# Approximate values from a learned model for materials that may not exist (not simulated directly)

Calculations on a stack with a mixed oxide of zirconium (75%) and thallium (25%) between amorphous SiO2 and amorphous HfO2 with ML-r2SCAN (remark: a learned potential made the glass; this method failed a lab check; the HfO2 is largely crystalline) yield a threshold shift of -0.354 V. Calculations on a stack with a mixed oxide of polonium (75%) and terbium (25%) between amorphous SiO2 and amorphous HfO2 with ML-r2SCAN (remark: a learned potential made the glass; this method failed a lab check; the HfO2 is largely crystalline) yield a threshold shift of -0.786 V. With ML-r2SCAN, we obtain for a stack with Nb oxide between amorphous SiO2 and amorphous HfO2 at a coverage of 3.6×10¹⁴ cations/cm² (remark: a learned potential made the glass; this method failed a lab check; the HfO2 is largely crystalline) a threshold shift of -0.238 V. Calculations on a stack with Ge oxide between amorphous SiO2 and amorphous HfO2 at a coverage of 10.9×10¹⁴ cations/cm² with ML-r2SCAN (remark: a learned potential made the glass; this method failed a lab check; the HfO2 is largely crystalline) yield a threshold shift of -0.060 V. Calculations on a stack with a mixed oxide of lanthanum (75%) and tantalum (25%) between amorphous SiO2 and amorphous HfO2 with ML-r2SCAN (remark: a learned potential made the glass; this method failed a lab check; the HfO2 is largely crystalline) yield a threshold shift of -0.501 V. Calculations on a stack with a mixed oxide of terbium (50%) and ytterbium (50%) between amorphous SiO2 and amorphous HfO2 with ML-r2SCAN (remark: a learned potential made the glass; this method failed a lab check; the HfO2 is largely crystalline) yield a threshold shift of -0.351 V. Calculations on a stack with a mixed oxide of cerium (50%) and tin (50%) between amorphous SiO2 and amorphous HfO2 with ML-r2SCAN (remark: a learned potential made the glass; this method failed a lab check; the HfO2 is largely crystalline) yield a threshold shift of -0.310 V. With ML-r2SCAN, we obtain for amorphous SiO2/HfO2 with an oxide layer of 75% Ca and 25% Dy (remark: a learned potential made the glass; this method failed a lab check; the HfO2 is largely crystalline) a threshold shift of -0.770 V. Calculations on a stack with a mixed oxide of indium (50%) and molybdenum (50%) between amorphous SiO2 and amorphous HfO2 with ML-r2SCAN (remark: a learned potential made the glass; this method failed a lab check; the HfO2 is largely crystalline) yield a threshold shift of -0.205 V. With ML-r2SCAN, we obtain for a stack with a mixed oxide of beryllium (50%) and europium (50%) between amorphous SiO2 and amorphous HfO2 (remark: a learned potential made the glass; this method failed a lab check; the HfO2 is largely crystalline) a threshold shift of -0.238 V. Calculations on a-SiO2/(In,Mg)Ox/a-HfO2 (interlayer with In:Mg = 50:50 and 10.9×10¹⁴ cations cm⁻²) with ML-r2SCAN (remark: a learned potential made the glass; this method failed a lab check; the HfO2 is largely crystalline) yield a threshold shift of -0.270 V.